Machine-learning estimates, not calculations

ML-estimated r2SCAN+rVV10 gives an Os(0001)/X2 oxyorthosilicate-type Y2SiO5(001) stack (remark: this method failed a lab check: a work of adhesion's change between two substrates) a work of separation of 1.13 J/m².
ML-estimated r2SCAN+rVV10 predicts that tetragonal TiAl3(101)/oP10-CrB4(001) has a work of separation of 4.36 J/m².
ML-estimated r2SCAN+rVV10 predicts that cubic SrO(100)/tetragonal AgLaOS(001) has a work of separation of 1.17 J/m².
ML-estimated r2SCAN+rVV10 gives cubic VN(100)/tetragonal SrNb4O6(001) a work of separation of 2.04 J/m².
ML-estimated r2SCAN+rVV10 gives pyrite-type PdAs2(111)/face-centered cubic Al(111) a work of separation of 2.25 J/m².
ML-estimated r2SCAN+rVV10 predicts that Pm-3m NbO(100) on Pnma BaCu2Se2(100) (remark: this method failed a lab check: work of separation) has a work of separation of 2.7 J/m².
ML-estimated r2SCAN+rVV10 predicts that Fe(110) on Ti2N(111) (anti-rutile structure) (remark: this method has passed no lab check, and failed one on pairs that react) has a work of separation of 3.59 J/m².
ML-estimated r2SCAN+rVV10 predicts that CsCl-type YAg(110)/brownmillerite Ca2Al2O5(010) (remark: this method failed a lab check: work of separation) has a work of separation of 2.12 J/m².
ML-estimated r2SCAN+rVV10 predicts that cubic CdTe(100)/cubic RuS2(100) has a work of separation of 0.53 J/m².
ML-estimated r2SCAN+rVV10 gives trigonal ZrS2(0001)/rhombohedral Bi2Se3(0001) a work of separation of 0.24 J/m².
ML-estimated r2SCAN+rVV10 gives cubic YH2(110)/bcc Cr(111) a work of separation of 2.31 J/m².
ML-estimated r2SCAN+rVV10 gives orthorhombic Ag2GeS3(110)/cubic InSb(100) a work of separation of 0.96 J/m².
ML-estimated r2SCAN+rVV10 gives anti-ThCr2Si2-type Gd2BiO2(101)/cubic AlAs(110) (remark: this method failed a lab check: work of separation) a work of separation of 0.95 J/m².
ML-estimated r2SCAN+rVV10 gives Pm-3m Ni3Ge(110) on Cmcm CaTi2O4(021) a work of separation of 3.66 J/m².
ML-estimated r2SCAN+rVV10 predicts that rhombohedral Sb2TeSe2(0001)/hexagonal MoTe2(0001) has a work of separation of 0.27 J/m².
ML-estimated r2SCAN+rVV10 predicts that orthorhombic Ag2BaSnS4(100)/B3 BeTe(111)B has a work of separation of 0.78 J/m².
ML-estimated r2SCAN+rVV10 gives orthorhombic Y4C5(010)/trigonal MgCl2(0001) (remark: this method failed a lab check: work of separation) a work of separation of 0.44 J/m².
ML-estimated r2SCAN+rVV10 predicts that Pm-3m ScPt3(110) on P21/m ZrTe3(10-1) has a work of separation of 2.51 J/m².
ML-estimated r2SCAN+rVV10 gives Co(0001) on GaN(11−20) (wurtzite structure) (remark: this method failed its lab check) a work of separation of 2.4 J/m².
ML-estimated r2SCAN+rVV10 predicts that Cu3Au-type VIr3(110)/monoclinic Cu2SnS3(010) (remark: this method failed a lab check: work of separation) has a work of separation of 3.29 J/m².
ML-estimated r2SCAN+rVV10 predicts that I41md NbAs(001) on Pmc21 ScAlN2(110) [wurtzite (10-10)] (remark: this method failed a lab check: work of separation) has a work of separation of 2.87 J/m².
ML-estimated r2SCAN+rVV10 gives tetragonal BaNb4O6(001)/C49 ZrSi2(010) a work of separation of 1.98 J/m².
ML-estimated r2SCAN+rVV10 predicts that Sc(0001) on Ta-ended TaN(0001) (tungsten carbide structure) (remark: this method has passed no lab check, and failed one on pairs that react) has a work of separation of 4.17 J/m².
ML-estimated r2SCAN+rVV10 predicts that cubic LaS(100)/orthorhombic CdP2(100) (remark: this method failed a lab check: work of separation) has a work of separation of 0.81 J/m².